| Crystal | Space group | Case | Functional | Result |
|---|---|---|---|---|
| Gd₂VFe₃O₈ | #3 | - | ML-r2SCAN+rVV10 | estimated VBM–CBM gap 0.14 eV |
| Cr5Co3 | R-3m | (0001) surface | ML-RPBE | DFT-RPBE adsorption energy E_ads of H -0.59 eV |